# Output of a DFT surrogate

We ran ML-HSE on monoclinic F8 Mn3 Ru1 (C2) and found that its estimated VBM–CBM gap is 2.85 eV.
When orthorhombic H2 O1 Sr2 (Ibam) is calculated with ML-HSEsol, the estimated VBM–CBM gap is 3.90 eV.
When BaYScTiO6 (Pma2) is calculated with ML-HSE, the estimated VBM–CBM gap is 4.35 eV.
We ran ML-HSE on Zr2W3Mn (P63/mmc) and found that its estimated VBM–CBM gap is 0.00 eV.